Surrogate-model predictions

With ML-estimated HSE, we obtain for a pair made of a substitutional Sc atom and a substitutional Te atom in elemental silicon (remark: shallow levels aren't counted) an E_CBM - E(+/0) of 0.08 eV.
With ML-HSE, we obtain for K on Ge's site next to interstitial H in α-quartz GeO2 (P3121) (remark: shallow levels aren't counted) an E_CBM - E(0/−) of 3.32 eV.
With ML-estimated HSE, we obtain for a pair made of a Se substitutional on Si and a Be interstitial in 4H-carborundum (P63mc, #186) (remark: shallow levels aren't counted) an E_CBM - E(+/0) of 1.08 eV.
With ML-HSE, we obtain for a pair made of a C substitutional on Al and a Cr interstitial in α-aluminum(III) oxide (remark: shallow levels aren't counted) an E_CBM - E(3−/4−) of 0.56 eV.
Calculations on a pair made of an As substitutional on B and a Na substitutional on B in boron nitride (F-43m, #216) with surrogate HSE (remark: shallow levels aren't counted) yield an E_CBM - E(+/0) of 4.77 eV.
With estimated HSE, we obtain for a pair made of an Ag substitutional on Hf and a Ta substitutional on Hf in baddeleyite-type hafnium(IV) oxide (remark: shallow levels aren't counted) an E_CBM - E(−/2−) of 3.9 eV.
With ML-estimated HSE, we obtain for C on O's site next to Y on Si's site in alpha-quartz SiO2 (P3221) (remark: shallow levels aren't counted) an E_CBM - E(+/0) of 3.85 eV.
Calculations on a pair made of a substitutional Fe atom and a substitutional Ga atom in cubic diamond (carbon) with ML-predicted HSE (remark: shallow levels aren't counted) yield an E_CBM - E(−/2−) of 0.25 eV.
Calculations on a pair made of a Ge substitutional on Hf and an In substitutional on Zr in hafnium zirconate (Pc, #7) (chemically ordered alloy) with estimated HSE (remark: shallow levels aren't counted) yield an E_CBM - E(−/3−) of 1.22 eV.
With ML-HSE, we obtain for In on Mg's site next to K on Mg's site in MgO (Fm-3m) (remark: shallow levels aren't counted) an E_CBM - E(0/−) of 0.04 eV.